# Approximate values from a learned model for real and hypothetical materials (not first-principles results)

ML-r2SCAN run on AmTa2O6F (space group Imma) finished: universal anisotropy index = 0.64